ML estimates for possibly hypothetical materials

| Formula | Space group | System | Functional | Remark | Result |
|---|---|---|---|---|---|
| MgPdBi | P6̄2m | (213̄1)-oriented surface | ML-DFT (r2SCAN) | - | surface energy γ 0.64 J m-2 |
| BiI3 | R-3 | Sn on Bi's site | ML-r²SCAN+rVV10 with HSE06 band edges | further charges may be stable | ε(0/-) − Ev 1.27 eV |